Surrogate-model predictions for materials that may not exist.

* ordered In₀.₅Al₀.₅N (P4̄m2, #115), N(In): ML-DD-RSH-CAM (remark: further charges may be stable) transition level above valence band (+1/0) 1.6 eV
* LiBr11 (P-1): ML-DFT-HSE06 estimated band gap 2.4 eV